Machine-learning estimates, not calculations

| Formula | Symmetry | Case | Method | Remark | Result |
|---|---|---|---|---|---|
| monoclinic HfO₂ | P2₁/c | selenium substitutional on oxygen adjacent to a scandium substitutional on hafnium | surrogate DFT-HSE06 | shallow levels aren't counted | transition level below conduction band (+5/+3) 4.7 eV |
| diamond cubic Si | Fd-3m | interstitial F next to interstitial Mn | ML-DFT-HSE06 | shallow levels aren't counted | transition level below conduction band (+1/0) 0.53 eV |